Machine-learning estimates, not calculations

crystal	space group	case	method	remark	result
alpha-quartz SiO2	P3221	Ga atom occupying an O site next to an extra, interstitial Li atom	ML-HSE06	shallow levels aren't counted	+3/+2 level, VBM-referenced 1.33 eV
3C-SiC	-	nearest-neighbour pair of substitutional S on the Si site and Pt substituting for Si	estimated HSE06	shallow levels aren't counted	transition level for 0/-1 relative to the VBM 2.16 eV
monoclinic ZrO2	-	one Cr atom in an interstitial position in the first coordination shell of a single Al atom replacing Zr	estimated HSE06	shallow levels aren't counted	transition level above valence band (0/-1) 4.29 eV
wurtzite BeO	-	single Na atom replacing Be directly beside one F atom in place of a host O atom	ML-HSE06	shallow levels aren't counted	thermodynamic +1/0 level above the valence band 0.46 eV